# ML estimates (not simulated directly)

[ML-r2SCAN] MgMoO4 in C2/m: high-frequency dielectric constant = 3.1
[ML-r2SCAN+U and HSE06] NiGeSi2O7 in #1: high-frequency dielectric constant = 3.0